Estimates only: a machine-learned model predicted what each named method would give, and no value below is a calculation or measurement. Some random noise has been added.

For a system consisting of a single Ta interstitial adjacent to the Ag_i defect in BAs (F-43m), the surrogate HSE06 neutral-state binding energy is 1.02 eV.
Evaluating the interstitial-to-cluster binding energy for the complex formed when the Cu interstitial joins a monovacancy with three Sn substituted in its first shell in silicon (remark: all defects neutral) with surrogate HSE06 gives 2.0 eV.
For an overlayer of RuAl(110) on aluminium diboride-type YB2(10-11) with 3.2 atoms of O per square nanometre at the buried interface (remark: this method has passed no lab check, and failed one on pairs that react), the surrogate r2SCAN+rVV10 relaxed separation work is 2.4 J/m².
The pair binding energy that surrogate HSE06 assigns to the nearest-neighbour pair of Mn at an interstitial site and one N atom in place of a host P atom in zinc-blende GaP (remark: all defects neutral) is 0.9 eV.
Based on surrogate r2SCAN, the segregation energy (negative when the best interface site is more stable than a site inside the semiconductor) for substitutional Ga where Mo3Ge meets Si(110) (remark: an idealized interface) is estimated at -0.98 eV.
The predicted binding energy (neutral pair relative to its separate neutral parts, positive if bound) for the 1NN complex of an extra B atom between lattice sites with substitutional Te on the O site in Ga2O3 (C2/m), using surrogate HSE06, is -2.2 eV.
Density functional theory with surrogate HSE06 puts the neutral-pair binding energy (positive when the pair is more stable than its separate neutral parts) for the Be-on-Si substitution and substitutional Bi on neighbouring sites in Si at 1.85 eV.
The surrogate HSE06 functional places the binding energy (drop in energy from two distant neutral defects to one neutral pair) for one Mo atom in place of a host Cd atom as a nearest neighbour of O on the Te sublattice in zinc-blende CdTe at about 1.5 eV.
Property: pair binding energy (neutral charge states, negative if unbound); system: C occupying one Te site paired with the F_i defect at nearest-neighbour distance in zinc-blende CdTe; surrogate HSE06 value: about 0.95 eV.
Using surrogate HSE06, we find that the neutral complex binding energy for an interstitial B atom adjacent to substitutional Bi in Ge (Fd-3m) is 0.5 eV.
